Compound, Symmetry, Functional, Remark, Result
amorphous Al30B27Si22Zr21 oxynitride with 41% N, -, ML-r²SCAN+rVV10, a learned potential made the glass, formation energy -2.3 eV per atom
LuMgIn, P-62m, ML-DFT-r2SCAN, -, bulk resistivity at room temperature 28 micro-ohm cm